Estimated by a model fitted to DFT

ScPt3(110) [Pm-3m] on top of TiH2(101) [I4/mmm] / surrogate r2SCAN+rVV10 / work of separation: 3.5 J/m²
K2O(110) [Fm-3m] on top of LaCuOSe(100) [P4/nmm] / surrogate r2SCAN+rVV10 / work of separation: 1.04 J/m²
Cr5B3(101) [I4/mcm] on top of Zr3AlN(001) [Cmcm] / surrogate r2SCAN+rVV10 / work of separation: 4.43 J/m²
Ti3AlC(100) [Pm-3m] on top of ScPtSb(100) [F-43m] / surrogate r2SCAN+rVV10 (remark: this method failed a lab check: work of separation) / work of separation: 2.5 J/m²
CuAu3(111) [Pm-3m] on top of Ti3Al(0001) [P6_3/mmc] / surrogate r2SCAN+rVV10 / work of separation: 4 J/m²
R-3m La2GeI2(0001) on P-3m1 AgScSe2(10-10) / surrogate r2SCAN+rVV10 / work of separation: 0.22 J/m²
Fm-3m Rh(100) on P-31m CaSb2O6(10-12) / surrogate r2SCAN+rVV10 (remark: this method failed a lab check: work of separation) / work of separation: 1.74 J/m²
P4/mbm Hf3Si2(100) on Im-3m Ta(110) / surrogate r2SCAN+rVV10 / work of separation: 3.82 J/m²
Fm-3m RbF(100) on P213 FeSi(100) / surrogate r2SCAN+rVV10 / work of separation: 0.47 J/m²
I4/mmm Y2BiO2(101) on R-3m Bi(0001) / surrogate r2SCAN+rVV10 / work of separation: 0.51 J/m²
Ta(110) on NiGe(210) (MnP structure) / surrogate r2SCAN+rVV10 (remark: this method has passed no lab check, and failed one on pairs that react) / work of separation: 3.56 J/m²
Pbam Bi2Al4O9(010) on Pa-3 SrN2O6(110) / surrogate r2SCAN+rVV10 / work of separation: 0.3 J/m²
NiAl(110)/TiAl-terminated Ti3AlN(111) interface / surrogate r2SCAN+rVV10 (remark: this method has passed no lab check, and failed one on pairs that react) / work of separation: 3.74 J/m²
Rh(111) on TiC(001) (rock salt structure) / surrogate r2SCAN+rVV10 (remark: this method has passed no lab check, and failed one on pairs that react) / work of separation: 3.63 J/m²
CoGa3(100) [P4_2/mnm] on top of TlInTe2(211) [I4/mcm] / surrogate r2SCAN+rVV10 (remark: this method failed a lab check: work of separation) / work of separation: 0.92 J/m²
Bi2MgO6(110) [P4_2/mnm] on top of ZnAl2S4(110) [Fd-3m] / surrogate r2SCAN+rVV10 / work of separation: 1.58 J/m²
LaPb3(111) [Pm-3m] on top of Tb(0001) [P6_3/mmc] / surrogate r2SCAN+rVV10 / work of separation: 2 J/m²
Fm-3m TbAs(100) on Pm-3m RuAl(100) / surrogate r2SCAN+rVV10 / work of separation: 4.04 J/m²
CuAu(101) on Ti2N(101) (anti-rutile structure) / surrogate r2SCAN+rVV10 (remark: this method has passed no lab check, and failed one on pairs that react) / work of separation: 2.79 J/m²
ErAs(100) [Fm-3m] on top of Ba3SnO(100) [Pm-3m] / surrogate r2SCAN+rVV10 / work of separation: 1.12 J/m²
GaP(100) [F-43m] on top of Rb2Se3(010) [Cmc2_1] / surrogate r2SCAN+rVV10 / work of separation: 0.55 J/m²
ScNbO4(11-1) [P2/c] on top of GdTaO4(11-1) [P2/c] / surrogate r2SCAN+rVV10 / work of separation: 2.16 J/m²
Fd-3m LaMg2(110) on Fm-3m PbS(110) / surrogate r2SCAN+rVV10 (remark: this method failed a lab check: work of separation) / work of separation: 1.49 J/m²
ScB12(111) [Fm-3m] on top of CaPtF6(11-20) [R-3] / surrogate r2SCAN+rVV10 (remark: this method failed a lab check: work of separation) / work of separation: 2.5 J/m²